Estimates for ideal, clean interfaces

crystal; method; remark; interfacial work of separation [J m-2]
hexagonal Pt₂B(10-10) on an orthorhombic Ni₂Si(001) substrate; estimated r2SCAN+rVV10; -; 3.5
face-centered cubic Pt(100) on a hexagonal LaBr₃(11-20) substrate; estimated r2SCAN+rVV10; this method failed a lab check: work of separation; 0.7
Cmc21 Al4CO4(110) on P6322 BaAl2O4(10-10); estimated r2SCAN+rVV10; -; 2.5
α-V₃S(110) on a cubic Ag₂O(110) substrate; estimated r2SCAN+rVV10; this method failed a lab check: work of separation; 3.5